Compound, Symmetry, Functional, Result
Cs2PbO2, P-1, ML-DFT (r2SCAN), r2SCAN electronic dielectric constant 3.74
GdLa₃Si₄Sb₄O₂₄, P31c, ML-DFT (r2SCAN), r2SCAN electronic dielectric constant 3.43
silver bismuth sulfide (AgBiS₂), R3̄m, ML-DFT (r2SCAN), r2SCAN electronic dielectric constant 14.9
cesium hafnium fluoride (Cs₃HfF₇), Cm, ML-r2SCAN+U and HSE06, optical dielectric constant 2.11
Cd₉Sr₆O₅F₂₅, C2/m, ML-hybrid DFT (HSE06), optical dielectric constant 2.54
lanthanum scandium nitride (LaScN₂), P3, ML-DFT (r2SCAN), r2SCAN electronic dielectric constant 7.43
GaTiTaO6, P-421m, ML-DFT (r2SCAN), r2SCAN electronic dielectric constant 5.38
Mn₂Bi₃SbTeS₇, Cm, "ML-PBEsol+U, on the structure from r2SCAN+rVV10", optical dielectric constant 13.8
CuAl₁₂Na₂Te₆AsP₈, C2/c, ML-DFT (r2SCAN), r2SCAN electronic dielectric constant 7.13
HgWS2, P-6m2, ML-DFT (r2SCAN), r2SCAN electronic dielectric constant 13.2
magnesium germanide (Mg₂Ge), Fm3̄m, ML-DFT (r2SCAN), r2SCAN electronic dielectric constant 13.3
B6O3N4, P-62m, ML-DFT (r2SCAN), r2SCAN electronic dielectric constant 3.07
CdSnO₄H₂, P2₁, ML-r2SCAN+U and HSE06, optical dielectric constant 3.50
strontium zinc nickel oxide (SrZnNiO₃), C2/m, ML-r2SCAN+U and HSE06, optical dielectric constant 4.07
Re₂FeLa₂Ba₃N₁₀, P2₁/m, ML-hybrid DFT (HSE06), optical dielectric constant 6.18
C4H10N4O6, P2/c, ML-r2SCANh, optical dielectric constant 2.56
francium hydride (FrH), Pm3̄m, ML-DFT (r2SCAN), r2SCAN electronic dielectric constant 3.40
potassium sodium thallium bromide (K₃NaTl₄Br₈), R3̄m, ML-hybrid DFT (HSE06), optical dielectric constant 3.43
calcium aluminum oxide (CaAl₄O₇), Pmn2₁, ML-DFT (r2SCAN), optical dielectric constant 2.62
C₂₁H₁₇NO, P2₁, ML-DFT (r2SCAN), optical dielectric constant 3.06
lanthanum molybdenum oxide (La₂MoO₆), I4₁/acd, ML-DFT (r2SCAN), optical dielectric constant 4.16
MgNa₁₅Si₃As₁₃, C2/c, ML-hybrid DFT (HSE06), optical dielectric constant 7.19
Fe₅WP₆O₂₄, P1, "ML-HSE06, on the structure from r2SCAN+U", optical dielectric constant 3.36
LiAgAu2Ti2O6, P-1, ML-DFT (r2SCAN), optical dielectric constant 7.54
YSrBaSbO₆, P222, ML-hybrid DFT (HSE06), optical dielectric constant 3.67
LiTiVO4, P4322, ML-DFT (r2SCAN), r2SCAN electronic dielectric constant 5.51
SrMg3(CO3)4, P1, ML-DFT (r2SCAN), optical dielectric constant 2.62
C₁₄H₂₄F₄N₄Ti, P1̄, ML-DFT (r2SCAN), r2SCAN electronic dielectric constant 2.66
cesium manganese fluoride (CsMnF₄), P4/n, ML-hybrid DFT (HSE06), optical dielectric constant 2.43
NbSb₃S₇, P1̄, ML-r2SCANh, optical dielectric constant 9.2
lithium chromium tantalum oxide (Li₄CrTaO₆), P1, ML-r2SCAN+U and HSE06, optical dielectric constant 3.82
cesium molybdenum oxide (Cs₂Mo₄O₁₃), P1̄, ML-DFT (r2SCAN), r2SCAN electronic dielectric constant 3.28